Estimates, from a fitted model

For each compound: ML-estimated band gap [eV]; ML-estimated Debye temperature [K]
Cd0.1Ga0.9Sb0.8Te0.2 is 0.84 240
Li2CdSiSe4 is 2.82 230
N0.32S0.68 is 2.54 200
Li0.9Ag0.1InO2 is 3.43 430
AgHg2AlS0.75Se3.25 is 1.23 170
Co2.5Ni0.5O4 is 1.29 490
YAl0.1Ga0.9TeO6 is 4.59 500
Cs6P4S16Sn3 is 2.72 160
C0.1Zr0.9O2 is 5.24 540
Ba1.2Zn0.8SnTe2S2 is 1.54 190
CaH4N2 is 4.48 450
Sb3P5 is 0.58 270
Mg7V6Bi4O28 is 2.82 400
NiO2 is 0.96 470
SnPdCu0.9Ag0.1S3 is 0.96 250
Bi2S2BrAuI4 is 0.99 120